{"formula": "Y2TiPt3Ga4", "sg": "P-4m2", "xc": "ML-DFT (r2SCAN)", "elastic stiffness constant C13 [GPa]": 118}